# Properties predicted by machine learning for real and hypothetical materials (not simulated directly)

cubic PdSnGe (211) (space group F-43m, No. 216); ML-r2SCAN; γ_surf 0.66 J m⁻²
cubic TbTa4VSiW3 (111) (space group Pn-3m, No. 224); ML-PBEsol; γ_surf 2.58 J m⁻²
rhombohedral MnAuS2 (01-18) (space group R-3m, No. 166); ML-r2SCAN; γ_surf 0.40 J m⁻²
rhombohedral CoMnN2 (11-20) (space group R3m, No. 160); ML-r2SCAN; γ_surf 1.40 J m⁻²
tetragonal ZrPt5Si (001) (space group P4/mmm, No. 123); ML-r2SCAN; γ_surf 1.74 J m⁻²
orthorhombic BaZn2O3 (310) (space group Cmc21, No. 36); ML-r2SCAN; γ_surf 0.81 J m⁻²
tetragonal CePtSi (110) (space group I41md, No. 109); ML-r2SCAN; γ_surf 1.32 J m⁻²
Ba24Zr3TcO31Cl (space group P4mm), (113) surface; ML-r2SCAN; γ_surf 0.61 J m⁻²
tetragonal Li3Y2Tl3S6 (110) (space group P42nm, No. 102); ML-r²SCAN+rVV10; γ_surf 0.49 J m⁻²
rhombohedral Mg3Co3In (01-12) (space group R-3m, No. 166); ML-r2SCAN; γ_surf 1.21 J m⁻²
cubic CdTeN (210) (space group P213, No. 198); ML-r²SCAN+rVV10; γ_surf 0.31 J m⁻²
tetragonal MgCu2Zn4 (110) (space group I4/mmm, No. 139); ML-r2SCAN; γ_surf 1.16 J m⁻²